melt-quenched amorphous Ta20.1Si9.9O70 by ML-r2SCAN (remark: a learned potential made the glass) => ε(0) 12
Zn2HgMgSe4 (I-42m), indium dopant on a selenium site (In_Se), in the growth that favours it most by ML-r2SCAN+rVV10 with HSE06 band edges (remark: further charges may be stable) => E_form (E_F at midgap) 3.0 eV